Surrogate-model predictions

{"compound": "CsCl-type PrMg(100) on top of rhombohedral MoS₂(0001)", "method": "ML-estimated r2SCAN+rVV10", "remark": "this method failed a lab check: work of separation", "work of separation [J m⁻²]": 1.38}
{"compound": "P-6m2 WC(11-20) on Pm-3m YMg(100)", "method": "ML-estimated r2SCAN+rVV10", "work of separation [J m⁻²]": 3.36}